Calculated results with some random noise added

Pd diffusing interstitially in zincblende BAs (net charge 0) was studied in approximate DFT-r2SCAN, where its 3D migration barrier equals 1.49 eV.
A nearest-neighbor V_{O}–V_{Ge} pair in rutile GeO2 was studied in approximate DFT-HSE06 (remark: v_Ge–v_O(-4) may not be converged; v_Ge–v_O can rearrange into a lower defect; at or just beyond a band edge in HSE06), where its (2-/4-) CTL above the VBM equals 4.13 eV.
The point defect V_{O} in Si2N2O in Cmc2_1 was studied in approximate DFT-HSE06, where its (2+/0) CTL above the VBM equals 1.26 eV.
Within approximate DFT-HSE06, a nearest-neighbor V_{O}–Hf_{La} pair in hexagonal La2O3 in P-3m1 is found to have a complex binding energy for Hf_{La}^{+} + V_{O}^{+} → (Hf_{La}–V_{O})^{2+} (> 0 is attractive) of -0.07 eV.
O diffusing interstitially in WC-type TaN was studied in approximate DFT-r2SCAN (remark: In r2SCAN a form with the displaced host atom further from the guest, or the host further rearranged, lies up to 2.0 eV below the lowest compact form), where its migration barrier height along [0 0 1] equals 4.28 eV.
Ge on Ga's site next to In on Ga's site in β-Ga2O3 in C2/m was studied in approximate DFT-HSE06, where its complex binding energy for neutral defects (> 0 is attractive) equals 0.56 eV.
Within approximate DFT-HSE06, F on C's site next to Ti on Si's site in 4H-SiC in P63mc is found to have a complex binding energy for EF at the CBM (> 0 is attractive) of 2.28 eV.
A nearest-neighbor Y_{Hf}–Si_{Hf} pair in zircon-type HfSiO4 was studied in approximate DFT-HSE06, where its (0/-) CTL above the VBM equals 1.69 eV.
A nearest-neighbor W_{Hf}–Sr_{Hf} pair in HfZrO4 in Pc (ordered alloy) was studied in approximate DFT-HSE06, where its (2-/3-) CTL above the VBM equals 4.84 eV.
Within approximate DFT-HSE06, a nearest-neighbor C_{O}–C_{O} pair in α-Al2O3 (remark: C_O–C_O(+6) may not be converged; C_O–C_O(+4) may not be converged; the host may rearrange around C_O–C_O(+4); a level of C_O–C_O may be missing) is found to have a (6+/4+) CTL above the VBM of 0.46 eV.
Within approximate DFT-r2SCAN, diffusion of the Y_{Ga}-V_{Ga} complex in zincblende GaP (triply negative) is found to have a 3D migration barrier of 2.86 eV.
Within approximate DFT-HSE06, a nearest-neighbor V_{Ge}–Al_{Ge} pair in diamond-cubic Ge in Fd-3m (remark: Al_Ge–v_Ge(-2) may not be converged) is found to have a complex binding energy for neutral defects (> 0 is attractive) of 0.7 eV.
Within approximate DFT-HSE06, a nearest-neighbor Nb_{Hf}–Mg_{Hf} pair in monoclinic HfO2 in P2_1/c is found to have a complex binding energy for neutral defects (> 0 is attractive) of 2.66 eV.
Na diffusing interstitially in bulk 2H-WS2 (singly positive) was studied in approximate DFT-r2SCAN (remark: r2SCAN's barrier changed by -0.16 eV from the smaller supercell to the larger, so it may not be converged in the cell's size), where its migration barrier in the (0 0 1) plane equals 1.32 eV.
Within approximate DFT-HSE06, Ru migration by the interstitial mechanism in BN in F-43m (zinc-blende, charge +1, unpaired electrons: 1) is found to have a 3D migration barrier of 2.37 eV.
Within approximate DFT-HSE06, O on N's site next to a vacancy of N in wurtzite GaN in P63mc is found to have a complex binding energy for EF at the VBM (> 0 is attractive) of -1.14 eV.